triclinic Cl₈K₂MnTl (P1̄) was studied in ML-HSE06, where its predicted band-gap energy equals 2.12 eV.